Estimates, from a fitted model

Columns: ML-estimated electrical resistivity [μΩ cm]; ML-estimated room-temperature thermal conductivity [W/(cm K)]; ML-estimated Debye temperature Θ_D [K]; ML-estimated Young modulus [GPa]
EuYbPt intermetallic (P63mc), 76, 0.0436, 153, 54
BaY2Au2 intermetallic, 80, 0.074, 159, 49.0
cadmium aluminum boride Cd2AlB2, 18.2, 0.452, 379, 138
AlCo3Ir intermetallic, 68, 0.142, 363, 225
ZrGe0.16Si1.84, 40.4, 0.240, 559, 238
iron rhenium telluride FeRe3Te4, 360, 0.0264, 169, 60
ZrZn6Ge6 (P6/mmm), 57, 0.146, 357, 136
Zr2GeC, 37.7, 0.258, 471, 233
Ni4C (Pm-3m), 35.0, 0.255, 394, 195
KB6, 38.6, 0.449, 861, 239
manganese nickel germanide MnNi6Ge4, 119, 0.079, 355, 165
magnesium tin nitride Mg2SnN, 40.2, 0.232, 331, 81
Zr3Te, 195, 0.0336, 225, 120
Sn0.75Ge0.25, 32.6, 0.058, 229, 64
erbium cobalt telluride Er6CoTe2, 182, 0.0168, 194, 82
NbPSi, 116, 0.148, 590, 284